| Compound | Symmetry | Case | Method | Remark | Result |
|---|---|---|---|---|---|
| calcium peroxide | C2/c | Cl_O | ML-r²SCAN with HSE06 band edges | further charges may be stable | transition level above valence band (+1/0) 1.52 eV |
| Ta6Ti3CO4 | Amm2 | - | ML-DFT-r2SCAN | - | shear modulus 127 GPa |
| nickel molybdate | P2/m | - | ML-r²SCAN+U | - | shear modulus 63 GPa |
| Tm/ZnO (0001) metal-semiconductor junction | - | - | ML-r²SCAN with HSE06 band edges | this method failed a lab check; 4f levels left out | electron barrier 0.11 eV |
| SrTiO3/PbZr0.5Ti0.5O3, coherently strained to (001)-oriented NdScO3 | - | - | an ML model of a dielectric-dependent hybrid with spin–orbit coupling | this method failed a lab check | electron barrier from the first layer into the second 0.42 eV |
| At4LaSbTe | F222 | temperature: 300 | ML-r²SCAN+rVV10 | - | mean lattice thermal conductivity with one isotope of each element at 300 K by the Boltzmann equation in r2SCAN 0.39 W/(m K) |
| GaMgN3Ni2 | P4/mmm | (101) surface | ML-DFT-r2SCAN | - | work function 4.34 eV |
| ClSeY | Pnma | - | ML-r²SCAN+rVV10 | - | hole mass 0.81 m_e |
| La5Fe2MoW2O18 | C2/m | - | ML-DFT-HSE06 | - | electronic permittivity 5.36 |
| C2SbTi3 | P63/mmc | (0001) surface | ML-RPBE | - | adsorption energy of N by RPBE -1.53 eV |
| anti-bixbyite calcium nitride | - | Si_N, growth conditions giving the lowest defect formation energy | ML-r²SCAN with HSE06 band edges | further charges may be stable | formation energy with Fermi level in mid gap 3.31 eV |
| BaSrZr2SeS5 | Pmc21 | neutral S vacancy, S-rich | ML-DFT-r2SCAN | - | defect formation energy 3.22 eV |